Ta4CoSi (space group Cmmm); ML-r2SCAN; modulus of rigidity 105 GPa
BaAgGa2Ge (space group Imm2); ML-r2SCAN; modulus of rigidity 32.4 GPa
ordered Ba0.5Sr0.5H2 (space group R32, rhombohedral); ML-r2SCAN; modulus of rigidity 19.8 GPa
intermetallic MgTiPd2Bi2 (space group C2/m, monoclinic); ML-r2SCAN; modulus of rigidity 29.9 GPa